# A fitted model's guesses for known or invented materials (not calculations)

When Co1 Eu2 Ga1 O6 (P2_1/c) is calculated with ML-HSE06, the predicted E_gap is 2.44 eV. When CsRbSr3I8 (C2/c) is calculated with ML-GW (G0W0@r2SCAN), the predicted E_gap is 6.35 eV. When TlZn21Sn7B3O40 (Cmm2) is calculated with ML-HSE06, the predicted E_gap is 2.30 eV. When Ga1 Hf1 S5 Sc1 Y3 (R-3m) is calculated with ML-HSE06, the predicted E_gap is 0.00 eV. We ran ML-HSE06 on Ca1 Cs1 N3 O6 (R3) and found that its predicted E_gap is 4.44 eV. When Ca2 Rb3 S6 U1 (C2/m) is calculated with ML-HSE06, the predicted E_gap is 2.90 eV. We ran ML-HSE06 on K2CeNiTeO7 (C2/c) and found that its predicted E_gap is 3.16 eV. When Al4 O7 Tl2 (P-1) is calculated with ML-HSE06, the predicted E_gap is 3.97 eV.